A machine-learned model estimated all of the following values to approximate the stated functional; they are not calculations or measurements. Some random noise has been added.

Property: relaxed interfacial work of separation; system: Co (0001)/ζ-Fe2N-type Mo2C (101) with boron at 14.2 atoms per nm² between film and substrate (remark: this method has passed no lab check, and failed one on pairs that react); ML-estimated r2SCAN+rVV10 value: about 4.0 J/m2.
For the Cu (111)/shcherbinaite-type V2O5 (001) interface with aluminum at a coverage of 0.57 ML (remark: this method failed a lab check: a work of adhesion's change between two substrates), ML-estimated r2SCAN+rVV10 gives the work of separation after relaxation as 2.23 J/m2.
Our ML-estimated r2SCAN estimate of the work of separation after relaxation for the Cu (111)/β-YF3-type YF3 (010) boundary decorated with fluorine impurities at 1.3e15 cm⁻² (remark: not checked against measurements) is 0.1 J/m2.
The interfacial work of separation (both surfaces relaxed, impurity retained by the one that binds it more strongly) obtained with ML-estimated r2SCAN+rVV10 for the Ru (0001)/GeO2 (0001) (quartz type) junction incorporating 1.3e15 chlorine atoms per square centimetre (remark: this method failed a lab check: a work of adhesion's change between two substrates) is 0.7 J/m2.
